## Zr<sub>2</sub>Ni<sub>6</sub>Rh in C2/m
ML-r²SCAN results
Poisson ratio: 0.321

## Sc5In6 in I4/mmm
ML-r²SCAN results
Poisson ratio: 0.281

## C8H5N4NaO4 in P-1
ML-r²SCAN results
Poisson ratio: 0.315

## BeBi<sub>2</sub>O<sub>4</sub> in Fd-3m
ML-r²SCAN results
Poisson ratio: 0.342

## NbRhFe4 in F-43m
ML-r²SCAN results
Poisson ratio: 0.296

## KTlCrO<sub>4</sub> in Cm
ML-r²SCAN results
Poisson ratio: 0.336

## IrNi<sub>4</sub> in Ccce
ML-r²SCAN results
Poisson ratio: 0.307

## Fr<sub>2</sub>ZrS<sub>3</sub> in Cmcm
ML-r2SCAN+rVV10 results
Poisson ratio: 0.323

## SrCu<sub>4</sub>F<sub>12</sub> in Im-3
ML-r²SCAN results
Poisson ratio: 0.250

## Re4FeOs3 in P-6m2
ML-r²SCAN results
Poisson ratio: 0.265

## SrSc3Mg in I4mm
ML-r²SCAN results
Poisson ratio: 0.269

## Sc<sub>2</sub>Co<sub>3</sub>Ir<sub>3</sub> in Pmmm
ML-r²SCAN results
Poisson ratio: 0.321

## BaScIn<sub>6</sub> in Pbca
ML-r²SCAN results
Poisson ratio: 0.306

## C<sub>6</sub>H<sub>20</sub>CuN<sub>10</sub> in P-1
ML-r2SCAN+rVV10 results
Poisson ratio: 0.305

## LiPtO3 in Fd-3m
ML-r²SCAN results
Poisson ratio: 0.291

## BaYMnS4 in P-1
ML-r²SCAN results
Poisson ratio: 0.286